Estimates for ideal, clean interfaces

Pm-3m ScPd3(110) on R-3c Zr3O(0001)
functional: ML-predicted r²SCAN+rVV10
work of separation: 4.48 J/m²

trigonal germanium dioxide (10-11) on top of hafnium germanate (001)
functional: ML-predicted r²SCAN+rVV10
work of separation: 1.85 J/m²

PaIr3(100) on top of zinc selenide (100)
functional: ML-predicted r²SCAN+rVV10
remark: this method failed a lab check: work of separation
work of separation: 2.69 J/m²

Pm-3m ZrRu(100) on Cmcm CrB(111)
functional: ML-predicted r²SCAN+rVV10
work of separation: 4.48 J/m²

lanthanum monosulfide (100) on top of VRh3(110)
functional: ML-predicted r²SCAN+rVV10
work of separation: 2.84 J/m²

FeAl6(100) on top of titanium carbide (100)
functional: ML-predicted r²SCAN+rVV10
work of separation: 2.59 J/m²

fcc cobalt(111) on top of niobium-tin(111)
functional: ML-predicted r²SCAN+rVV10
work of separation: 3.65 J/m²

lanthanum zirconate (110) on top of Sr2SnS4(100)
functional: ML-predicted r²SCAN+rVV10
work of separation: 0.83 J/m²

ditantalum nitride (0001) on top of molybdenum disilicide (110)
functional: ML-predicted r²SCAN+rVV10
work of separation: 5.16 J/m²

trinickel diselenide (01-12) on top of cubic cadmium selenide (100)
functional: ML-predicted r²SCAN+rVV10
remark: this method failed a lab check: work of separation
work of separation: 1.18 J/m²

Fd-3m ScNi2(110) on I4/mmm NbGa3(101)
functional: ML-predicted r²SCAN+rVV10
work of separation: 3.67 J/m²

Ag3Sn(001) on top of MgPd(111)
functional: ML-predicted r²SCAN+rVV10
work of separation: 2.39 J/m²

bcc tungsten(110) on top of gadolinium niobate (010)
functional: ML-predicted r²SCAN+rVV10
remark: this method failed a lab check: work of separation
work of separation: 1.6 J/m²

fcc cobalt(111) on top of cadmium telluride (110)
functional: ML-predicted r²SCAN+rVV10
remark: this method failed a lab check: work of separation
work of separation: 1.28 J/m²

P4/mmm PdHg(101) on P63/mmc Hf3Al3C5(0001)
functional: ML-predicted r²SCAN+rVV10
work of separation: 2.94 J/m²

praseodymium dihydride (110) on top of lanthanum fluorosulfide (001)
functional: ML-predicted r²SCAN+rVV10
remark: this method failed a lab check: work of separation
work of separation: 0.93 J/m²

Cmcm Hf3AlN(001) on P63/mmc V2AlC(10-10)
functional: ML-predicted r²SCAN+rVV10
work of separation: 2.61 J/m²

calcium(111) bonded to boron nitride (0001) (layered boron nitride type)
functional: ML-predicted r²SCAN+rVV10
remark: this method failed its lab check
work of separation: 0.18 J/m²

molybdenum phosphide (10-11) on top of calcium orthostannate (010)
functional: ML-predicted r²SCAN+rVV10
remark: this method failed a lab check: work of separation
work of separation: 2 J/m²

chrome carbide (101) on top of samarium(0001)
functional: ML-predicted r²SCAN+rVV10
work of separation: 3.63 J/m²

Fd-3m YIr2(100) on Pna21 ZnGeN2(010)
functional: ML-predicted r²SCAN+rVV10
remark: this method failed a lab check: work of separation
work of separation: 2.89 J/m²

palladium(001) bonded to C40-type niobium disilicide (0001)
functional: ML-predicted r²SCAN+rVV10
remark: this method has passed no lab check, and failed one on pairs that react
work of separation: 4.45 J/m²

ZnPtF6(01-12) on top of cubic zinc sulfide (110)
functional: ML-predicted r²SCAN+rVV10
work of separation: 0.57 J/m²

Cu3Au(111) on top of SrPd5(10-10)
functional: ML-predicted r²SCAN+rVV10
work of separation: 3.21 J/m²

R-3c AlF3(10-14) on Fm-3m NaH(100)
functional: ML-predicted r²SCAN+rVV10
work of separation: 0.46 J/m²

Na(110) on N-ended MoN(11−20) (δ-MoN structure)
functional: ML-predicted r²SCAN+rVV10
remark: this method has passed no lab check, and failed one on pairs that react
work of separation: 1.49 J/m²

ZrMo2(111) on top of Mg4Nb2O9(0001)
functional: ML-predicted r²SCAN+rVV10
remark: this method failed a lab check: work of separation
work of separation: 2.49 J/m²

tungsten(110) bonded to rock salt-type lithium fluoride (110)
functional: ML-predicted r²SCAN+rVV10
remark: this method failed a lab check: a work of adhesion's change between two substrates
work of separation: 0.69 J/m²

hexagonal molybdenum ditelluride (0001) on top of Ba3P4(010)
functional: ML-predicted r²SCAN+rVV10
work of separation: 0.45 J/m²

iron(110) on top of titanium diantimonide (101)
functional: ML-predicted r²SCAN+rVV10
work of separation: 3.15 J/m²

P-6m2 MoP(0001) on Pm-3m Fe4N(111)
functional: ML-predicted r²SCAN+rVV10
work of separation: 5.29 J/m²

PdCoO2(01-12) on top of chromium nitride (100)
functional: ML-predicted r²SCAN+rVV10
remark: this method failed a lab check: work of separation
work of separation: 2.86 J/m²